ML estimates for materials that may not exist (not first-principles results).

Crystal, Symmetry, Functional, Result
Zn2Cd4Si6As9P3, P2/c, ML-DFT-r2SCAN, average linear thermal expansion coefficient at 300 K 6.5 10⁻⁶/K
rhombohedral YSc2CBi, R-3m, "ML-r2SCAN, quasi-harmonic to first order", direction-averaged linear expansion coefficient α_L(300 K) computed with the r2SCAN functional 10.4 10⁻⁶/K
tetragonal Ti8GaCu7Pd16, I-42d, ML-r2SCAN+rVV10, average linear thermal expansion coefficient at 300 K 10.6 10⁻⁶/K
cubic La6CBi2, Fm-3m, ML-DFT-r2SCAN, average linear thermal expansion coefficient at 300 K 12.4 10⁻⁶/K
Ba4CaCu2O6(CO3), Cmm2, ML-r2SCAN+U, average linear thermal expansion coefficient at 300 K 13.8 10⁻⁶/K
tetragonal AgCd2InS4, I-42m, ML-r2SCAN+rVV10, average linear thermal expansion coefficient at 300 K 3.5 10⁻⁶/K
cubic La4Ga15Fe3Ni, Im-3m, "ML-r2SCAN, quasi-harmonic to first order", direction-averaged linear expansion coefficient α_L(300 K) computed with the r2SCAN functional 15.1 10⁻⁶/K
BaAg2As2, I4/mmm, ML-DFT-r2SCAN, average linear thermal expansion coefficient at 300 K 20.5 10⁻⁶/K
TiPd4Au4, I4/mmm, "ML-r2SCAN, quasi-harmonic to first order", direction-averaged linear expansion coefficient α_L(300 K) computed with the r2SCAN functional 13.4 10⁻⁶/K
hexagonal V5Sn3B, P63/mcm, "ML-r2SCAN, quasi-harmonic to first order", direction-averaged linear expansion coefficient α_L(300 K) computed with the r2SCAN functional 10.2 10⁻⁶/K
rhombohedral SnCa7Te8, R3m, ML-r2SCAN+rVV10, average linear thermal expansion coefficient at 300 K 13.6 10⁻⁶/K
HfTa2N4, Cmcm, "ML-r2SCAN, quasi-harmonic to first order", direction-averaged linear expansion coefficient α_L(300 K) computed with the r2SCAN functional 6.5 10⁻⁶/K